Neural-network predictions (not simulated directly)

strontium yttrium niobate [No. 2], at 300 K by ML-DFT-r2SCAN => isotope-pure lattice thermal conductivity (LTC) 2.35 W/m-K